ML-DFT-r2SCAN gives the (001) tetragonal Sb16Mo7WO48 surface (space group I-4c2, no. 120) a γ_surf of 0.2 J/m^2.

ML-DFT-r2SCAN gives a film of NiGe on AlN(0001) an interfacial energy σ of 2.2 J/m^2.

ML-DFT-HSE06 predicts that a-Si21.1La19.5O35.7N23.8 (remark: a learned potential made the glass) has a predicted energy gap including band tails of 4.0 eV.

ML-DFT-r2SCAN gives the (100) orthorhombic Y3Ni2Si3 surface (space group Cmcm, no. 63) a γ_surf of 1.7 J/m^2.

ML-r²SCAN+rVV10 predicts that the (100) triclinic C11H15N5O2 surface (space group P-1, no. 2) has an ionisation energy of 5.4 eV.

ML-DFT-r2SCAN predicts that a film of W on InGaP2(110) has an interfacial energy σ of 1.6 J/m^2.

ML-DFT-r2SCAN predicts that a dilute Ti solute in Al (space group Fm-3m) has a solution energy E_sol (elemental solute reference) of -1.2 eV.

ML-r²SCAN+rVV10 predicts that C5H6ClN3 (space group P21/c) has an effective mass of holes of 6 mₑ.

ML-r²SCAN with hybrid band edges predicts that amorphous Lu0.7Al0.3O1.5 on GaN (remark: a learned potential made the glass; this method failed a lab check) has a CBO (barrier for electrons) of 1.7 eV.

ML-DFT-r2SCAN gives a-Ge10.8Al8.3Hf8Sn7.6O65.3 (remark: a learned potential made the glass) a static dielectric constant ε0 of 12.

ML-DFT-r2SCAN predicts that the (10-13) surface of Y2Hf3N4 (space group P-3m1) has a r²SCAN adsorption energy of H of -1.5 eV.

ML-DFT-r2SCAN gives tetragonal VCr3Ir4 (space group I4/mmm, no. 139) a formation enthalpy of -0.3 eV atom⁻¹.

ML-r²SCAN+rVV10 with HSE06 band edges gives hexagonal LaZn5(0001) on top of trigonal AgScSe2(10-10) (remark: this method failed a lab check) an Ec − EF at the interface of 0.5 eV.

ML-r²SCAN+U gives a neutral O vacancy in NaMn2ScO4 (space group R-3m) (O-rich) a formation energy of 6.1 eV.

an ML model of a dielectric-dependent hybrid + SOC predicts that the Sr0.5Pb0.5ZrO3/BaZr0.5Ge0.5O3 heterojunction, pseudomorphic on SrHf0.25Ti0.75O3(001) (remark: this method failed a lab check) has a valence band offset of Sr0.5Pb0.5ZrO3 with respect to BaZr0.5Ge0.5O3 of 1.3 eV.

ML-r²SCAN+U gives the (01-12) trigonal Ba3MnTa2O9 surface (space group P-3m1, no. 164) (from the bulk band edges) an ionisation energy of 4.5 eV.

ML-r²SCAN on a learned potential's paths gives O migration by the vacancy mechanism in Zr2SnO6 (space group C2/m) (charge: -2, path: the easiest) a diffusion barrier of 0.9 eV.

an ML model of a dielectric-dependent hybrid + SOC gives the β-Ga2O3/β-Al1.25In0.5Ga0.25O3 heterojunction, pseudomorphic on β-Al0.75In0.25GaO3(010) (remark: this method failed a lab check) a conduction band offset of β-Al1.25In0.5Ga0.25O3 with respect to β-Ga2O3 of 0.4 eV.

ML-r²SCAN with HSE06's shift predicts that amorphous Sr66Ta26Si8 oxide (remark: a learned potential made the glass; this method failed a lab check) has a predicted Tauc optical gap of 5.1 eV.

ML-r²SCAN+U and HSE06 gives triclinic TiMnAlFeO6 (space group P-1, no. 2) a low-frequency dielectric constant of 20.

ML-BEEF-vdW, on RPBE's structures gives the (001) surface of Ti2P (space group C2/m) a BEEF-vdW chlorine adsorption energy E_ads of -2.6 eV.

ML-DFT-r2SCAN predicts that monoclinic Au5In2 (space group C2/c, no. 15) has a rigidity modulus of 17 GPa.

ML-r²SCAN+rVV10 gives monoclinic K2RbNaTe2 (space group C2, no. 5) an effective mass of holes of 3.2 mₑ.

ML-DFT-HSE06 gives triclinic LiMg(SO4)F (space group P-1, no. 2) an electronic part of the relative permittivity (εel) of 2.2.

ML-r²SCAN+rVV10 with HSE06 band edges gives Pnnm OsSb2(110) on P63/mmc LiNbO2(0001) a valence band offset of OsSb2 with respect to LiNbO2 of -0.7 eV.

ML-r²SCAN+rVV10 gives 1L-BiOCl/Pt(110) an unrelaxed separation energy per unit area of 0.7 J/m^2.

ML-DFT-HSE06 gives Pa2BaMnC2O8 (space group Imma) a predicted band gap of 3.0 eV.

ML-DFT-r2SCAN predicts that the (10-10) hexagonal GaAlSi2As2 surface (space group P6_3mc, no. 186) has an ionisation energy of 5.1 eV.

ML-DFT-r2SCAN predicts that the neutral copper vacancy (V_Cu) in orthorhombic CuAu5Al (space group Cmcm, no. 63) (Cu-rich) has a formation energy of 0.4 eV.

ML-DFT-r2SCAN predicts that orthorhombic LaPt5Si2 (space group Immm, no. 71) has a B0 of 183 GPa.

ML-DFT-r2SCAN predicts that Ta solute in Ni at 500 K has a Gibbs free energy of grain boundary segregation of -0.5 eV.

ML-DFT-r2SCAN gives crystalline TaZr on amorphous Al2O3 (remark: a learned potential made the glass) an unrelaxed interfacial separation energy per unit area of 3.7 J/m^2.